Machine-learning estimates, not calculations

At the estimated HSE level, an O-site vacancy adjacent to N at an interstitial site in monoclinic HfO2 (remark: shallow levels aren't counted) shows a (5+/4+) thermodynamic transition level above the valence band edge of 0.64 eV.
At the ML-HSE level, Te on Si's site next to interstitial Cl in 4H-SiC in P63mc (remark: shallow levels aren't counted) shows a (3+/1+) thermodynamic transition level above the valence band edge of 1.23 eV.